Crystal, Symmetry, Method, Poisson ratio
MgSi2Y, I41/amd, ML-DFT-r2SCAN, 0.210
C4H6CuN6Ag2O4, P2/c, ML-r²SCAN+rVV10, 0.330
PdRh3Y4, Pm, ML-DFT-r2SCAN, 0.359
ReP2O6, P-31m, ML-r²SCAN+U, 0.260
ordered SnTe0.25S0.75, R3m, ML-r²SCAN+rVV10, 0.270
Se18H12N6NiS4, P-1, ML-r²SCAN+rVV10, 0.288
F2Se3SnSr2, Pnma, ML-DFT-r2SCAN, 0.266
NiTa2Zn, P-1, ML-DFT-r2SCAN, 0.356